A fitted model's guesses for materials that may not exist (not calculations):

[ML-r²SCAN+rVV10] orthorhombic Rb₂PtS₂ (001)/triclinic HfZrO₄ (101) [baddeleyite (-101)] interface, coincidence cell 2 (remark: this method failed a lab check): separation work = 0.55 J/m2
[ML-DFT-r2SCAN] TbNb₄Al₃O₁₆ (I4₁/amd): CBM effective mass = 2.08 mₑ